compound  space group  case  functional  remark  result
Ti2AlN(0001) on top of GdVSe4(100) (I41/amd)  -  -  ML-r²SCAN+rVV10 with HSE06 band edges  this method failed a lab check; 4f levels left out  barrier height Φ_Bn 0.25 eV
Li3Nb3Ir4B20  Imm2  -  ML-r²SCAN, quasi-harmonic to first order  -  r²SCAN orientation-averaged coefficient of linear thermal expansion at 300 K 6.1 ×10⁻⁶ K⁻¹
K3AlAs2  Immm  -  ML-DFT-r2SCAN  -  ion-clamped dielectric constant (r²SCAN) 5.48
amorphous arsenic-antimony-tellurium (37 at.% As, 28 at.% Sb and 35 at.% Te)  -  -  ML-DFT-r2SCAN  a learned potential made the glass  static dielectric constant 36.4
P63/mmc Nd(0001) on P4mm BaTiO3(110)  -  -  ML-r²SCAN+rVV10  this method failed a lab check  ideal work of separation 2.23 J m⁻²
Cd2ZnBeS4  Pc  manganese incorporated on the cadmium sublattice (MnCd)  ML-DD-RSH-CAM  further charges may be stable  donor level (+/0) above E_v 0.23 eV
dicalcium lead tetraoxide (Ca2PbO4)  Pbam  (100) surface  ML-DFT-r2SCAN  -  surface energy 1.16 J m⁻²
YCuO2(11-22)/Bi2Al4O9(100) junction  -  -  ML-r²SCAN+rVV10  this method failed a lab check  ideal work of separation 1.28 J m⁻²
Hg0.5Zn0.3125Mg0.1875Se/InxAl1−xAs (x = 0.1875) heterojunction (substrate: ZnTe(110))  -  -  ML-HSE06 + spin-orbit coupling  this method failed a lab check  barrier height for holes going from the first layer to the second layer -0.43 eV
amorphous indium-silicon-arsenic-selenium (8 at.% In, 34 at.% Si, 31 at.% As and 27 at.% Se)  -  -  ML-r²SCAN+rVV10  a learned potential made the glass  ρ 4.11 g/cm^3
Au2Ir3Sn  P-3m1  -  ML-DFT-r2SCAN  -  formation energy from the elements 0.14 eV/atom
amorphous Si-Ta-Sc-O (cation ratio Si:Ta:Sc = 56:30:14)  -  -  an ML model of a learned potential  -  ρ 3.91 g/cm^3
InMnPt4Al2  P-6m2  -  ML-DFT-r2SCAN  -  bulk modulus B 167 GPa
CaLaRh2Zn4  Amm2  -  ML-DFT-r2SCAN  -  rigidity modulus 25.3 GPa
amorphous germanium-antimony-tellurium-selenium (8 at.% Ge, 7 at.% Sb, 79 at.% Te and 6 at.% Se)  -  -  an ML model of a learned potential  -  ρ 5.66 g/cm^3
amorphous (Zr0.7Ti0.3)O2  -  -  ML-r²SCAN+rVV10  a learned potential made the glass  formation energy per atom (E_form) -3.57 eV/atom